Properties predicted by machine learning for possibly hypothetical materials:

We ran ML-r2SCAN on LuLaO3 (space group Pnma) and found that its elastic constant (C44) is 79.3 GPa.